Surrogate-model predictions

rock-salt NiO (100) on tetragonal Ba₃TiS₅ (001) by ML-r2SCAN+rVV10 => ideal work of separation 0.74 J/m²
β-MoTe₂ (001) on orthorhombic ThS₂ (100) by ML-r2SCAN+rVV10 (remark: this method failed a lab check: work of separation) => ideal work of separation 0.25 J/m²